# Values estimated by a neural network for real and hypothetical materials (not first-principles results)

Compound & Theory & Remark & Conduction band discontinuity (insulator relative to the semiconductor) [eV] \\
\hline
amorphous Ge0.5Mg0.5O1.09N0.27 on 4H-SiC & ML-r2SCAN with hybrid band edges & a learned potential made the glass; this method failed a lab check & -0.23 \\
amorphous La$_{0.8}$Ga$_{0.2}$O$_{1.5}$ in contact with InGaSb$_2$ & ML-r2SCAN with hybrid band edges & a learned potential made the glass; this method failed a lab check & 2.82 \\
amorphous La$_{0.6}$Dy$_{0.4}$O$_{1.29}$N$_{0.14}$ in contact with GaN & ML-r2SCAN with hybrid band edges & a learned potential made the glass; this method failed a lab check; 4f levels left out & 1.26 \\
amorphous Si$_{0.8}$Nb$_{0.2}$O$_{2.1}$ in contact with InGaAs$_2$ & ML-r2SCAN with hybrid band edges & a learned potential made the glass; this method failed a lab check & 2.99 \\
amorphous Si$_{0.6}$Zr$_{0.4}$O$_2$ in contact with 3C-SiC & ML-r2SCAN with hybrid band edges & a learned potential made the glass; this method failed a lab check & 2.81 \\
amorphous La$_{0.6}$Y$_{0.4}$O$_{1.29}$N$_{0.14}$ in contact with GaN & ML-r2SCAN with hybrid band edges & a learned potential made the glass; this method failed a lab check & 1.23 \\
amorphous Si$_{0.6}$Al$_{0.4}$N$_{1.2}$ in contact with single-layer MoS$_2$ & ML-r2SCAN with hybrid band edges & a learned potential made the glass; this method failed a lab check & 1.64 \\
amorphous In$_{0.9}$Be$_{0.1}$O$_{1.24}$N$_{0.14}$ in contact with GaN & ML-r2SCAN with hybrid band edges & a learned potential made the glass; this method failed a lab check & -1.51 \\